Surrogate-model predictions

ML-r²SCAN+rVV10 gives PdGe(101) grown on Nb3B2(111) an interface separation energy of 3.47 J/m².
ML-r²SCAN+rVV10 predicts that Lu(10-11) grown on LaNbO4(110) (remark: this method failed a lab check: work of separation) has an interface separation energy of 1.85 J/m².
ML-r²SCAN+rVV10 predicts that Fd-3m LuRh2(110) on Pnnm CaCl2(110) (remark: this method failed a lab check: work of separation) has an interface separation energy of 0.78 J/m².
ML-r²SCAN+rVV10 predicts that Ni2Si(001) grown on AlPO4(10-10) (remark: this method failed a lab check: work of separation) has an interface separation energy of 0.83 J/m².